# Output of a DFT surrogate for real and hypothetical materials

According to ML-DFT (r2SCAN), orthorhombic intermetallic TiAu6Rh2 in Fmmm has a spectral position of the reflectivity minimum of 520 nm.
According to ML-DFT (r2SCAN), cubic Ti13Cr6Te14 (titanium chromium telluride) in Fd-3m has a spectral position of the reflectivity minimum of 496 nm.
According to ML-DFT (r2SCAN), hexagonal Ta3Nb3SbMo6As in P6_3/m has a spectral position of the reflectivity minimum of 477 nm.
At the ML-DFT (r2SCAN) level, tetragonal intermetallic Rh3CuAl4 in P4/mmm shows a spectral position of the reflectivity minimum of 442 nm.
According to ML-DFT (r2SCAN), tetragonal intermetallic Ba2Al2CuRh in P4/mmm has a spectral position of the reflectivity minimum of 466 nm.
At the ML-r2SCAN+rVV10 level, monoclinic TiAsS4 in C2/m shows a spectral position of the reflectivity minimum of 484 nm.
At the ML-DFT (r2SCAN) level, hexagonal intermetallic RuCo6Zn in P-6m2 shows a spectral position of the reflectivity minimum of 545 nm.
At the ML-DFT (r2SCAN) level, hexagonal intermetallic Y3PdGa3Sn2 in P-62m shows a spectral position of the reflectivity minimum of 511 nm.
According to ML-DFT (r2SCAN), Sr2Ir2Zn3Si5 in P-6m2 has a spectral position of the reflectivity minimum of 492 nm.
At the ML-DFT (r2SCAN) level, tetragonal In3SnTe4PdAu3 in P4/nmm shows a spectral position of the reflectivity minimum of 504 nm.
At the ML-DFT (r2SCAN) level, SnMn2Pt in P4/mmm shows a spectral position of the reflectivity minimum of 484 nm.
At the ML-r2SCAN+rVV10 level, tetragonal intermetallic Ba4Bi2Zr in I4/mmm shows a spectral position of the reflectivity minimum of 577 nm.